Surrogate-model predictions

crystal & symmetry & system & method & result \\
\hline
SiC & F-43m & Ti_i carrying total charge +3, 3C & estimated HSE06 & diffusion barrier 2.82 eV \\
GeO2 & - & Nb_Ge bound to a nearest-neighbour Ge vacancy with charge -3, rutile & ML-estimated HSE06 & diffusion barrier 3.29 eV \\
In0.5Ga0.5As, with In and Ga in alternate (001) planes (the real alloy is mostly random) & - & Li on interstitial sites in the +1 charge state & ML-HSE06 & migration barrier 0.47 eV \\
zinc-blende GaP & - & mobile interstitial Br with charge +1 & estimated r2SCAN & migration energy 1.27 eV \\
YF3 & - & Cr in interstitial configuration in charge state +2, orthorhombic & ML-r2SCAN & migration barrier 1.55 eV \\
tetragonal ZrO2 & - & interstitially diffusing Sn in the +4 charge state & ML-estimated HSE06 & rate-limiting migration barrier 2.68 eV \\
bixbyite Y2O3 & - & substitutional Ti on the Y sublattice diffusing with a Y vacancy [-3] & ML-r2SCAN & migration enthalpy 2.68 eV \\
wurtzite GaN & - & interstitially diffusing Ag in the +1 charge state & ML-predicted r2SCAN & migration enthalpy 0.79 eV \\
zircon, ZrSiO4 & - & -1 state of As(i) & ML-predicted r2SCAN & migration enthalpy 0.7 eV \\
MoS2 & P63/mmc & interstitial Sb atom [+3], bulk 2H & ML-predicted r2SCAN & kinetic barrier to long-range diffusion 1.41 eV \\
BeO & P63mc & substitutional S on the O sublattice diffusing with a O vacancy in charge state +2, wurtzite & ML-r2SCAN & migration enthalpy 2.65 eV \\
SiO2 & - & diffusing Fe interstitials in the 0 charge state, α-quartz & ML-HSE06 & long-range migration barrier 0.25 eV \\
GaSb & F-43m & Ru interstitial carrying total charge +4, zinc-blende & ML-estimated r2SCAN & long-range migration barrier 1.52 eV \\
Cu2O & Pn-3m & interstitial In atoms in charge state +3, cuprite & ML-predicted r2SCAN & kinetic barrier to long-range diffusion 0.6 eV \\
Y3Al5O12 & - & interstitial Ge atom [-2], garnet & ML-estimated r2SCAN & migration barrier 0.85 eV \\
WSe2 & P63/mmc & mobile interstitial As [-1], bulk 2H & surrogate r2SCAN & migration barrier 1.12 eV \\
BAs & - & Li substituting B and migrating via a B vacancy with charge +1, zinc-blende & ML-predicted r2SCAN & diffusion barrier 3.05 eV \\
α-Al2O3 & - & +3 state of mobile interstitial Re & ML-estimated r2SCAN & rate-limiting migration barrier 3.94 eV \\
CaF2 & Fm-3m & Si_i, q = +2, fluorite-type & surrogate HSE06 & energy barrier for diffusion (excluding formation) 1.49 eV \\
WS2 & P63/mmc & Sb(i)(+3), bulk 2H & ML-predicted HSE06 & migration energy 1.46 eV \\
Ga2O3 & C2/m & -1 state of B on interstitial sites, β-phase & ML-predicted r2SCAN & hopping barrier for long-range diffusion 1.68 eV \\
CdTe & F-43m & Mo_Cd-V_Cd pair with charge +2, zinc-blende & ML-predicted r2SCAN & energy barrier for diffusion (excluding formation) 1.73 eV \\
GaAs & F-43m & -2 state of Si_As–V_As pair, zinc-blende & ML-estimated r2SCAN & diffusion barrier 2.75 eV \\
rhombohedral YOF & - & +2 state of interstitial Si & ML-predicted HSE06 & migration energy 1.56 eV \\
La2O3 & P-3m1 & interstitial tantalum diffusion, hexagonal, charge +4 & ML-estimated r2SCAN & long-range migration barrier 1.8 eV \\
AlN & P63mc & migration of interstitial phosphorus, wurtzite, charge +1 & estimated r2SCAN & hopping barrier for long-range diffusion 1.16 eV \\
Si & Fd-3m & Si-site C with an adjacent Si vacancy in the -2 charge state, diamond-cubic & ML-estimated r2SCAN & migration barrier 2.41 eV \\
ZnSe & - & vacancy-assisted F on Se sites (with V_Se) [+1], zinc-blende & estimated r2SCAN & migration barrier 2.2 eV \\
ZrN & Fm-3m & Sr on N moving with a neighbouring V_N, rock-salt & ML-predicted r2SCAN & migration barrier 3.53 eV \\
zinc-blende InP & - & C_P-V_P pair carrying total charge 0 & estimated r2SCAN & long-range migration barrier 2.3 eV \\
fcc Ag & - & Lu on the Ag site paired with a Ag vacancy & estimated r2SCAN & migration barrier 0.77 eV \\
ZnO & - & interstitial Mn atom in charge state +1, wurtzite & ML-predicted HSE06 & migration barrier 0.77 eV \\